Estimates, from a fitted model

Summary
Li2In2Sb3 (lithium indium antimonide)
ML-estimated thermal conductivity k: 1.58 W m⁻¹ K⁻¹
NdPdF (neodymium palladium fluoride) sample notes — ML-estimated thermal conductivity should be 20.9 W/(m K).
Ho2BeSnAs2P2 exhibits an ML-estimated thermal conductivity of 5.00 W/(m K).